AcCdSbSe [Pmmn]
functional: ML-r²SCAN+rVV10
incompressibility: 53 GPa

Fe on CdTe(001)
functional: ML-r2SCAN
interfacial energy: 3.2 J/m^2

SrCuGe$_4$O$_{10}$ [P4/ncc], strontium diffusion via vacancies, ion charge: 2, path: the easiest
functional: ML-HSE06 on a learned potential's paths
activation energy for migration: 2.9 eV

Ti$_3$NbGaGe$_7$ [C2]
functional: ML-r2SCAN
modulus of rigidity (G): 97 GPa